Estimated by a model fitted to DFT

ML-estimated HSE06 gives substitutional Na on the Hf site and an interstitial O atom side by side in HfO2 [Pca21] (remark: shallow levels aren't counted) a ε(-3/-5) above the valence band maximum of 2.85 eV.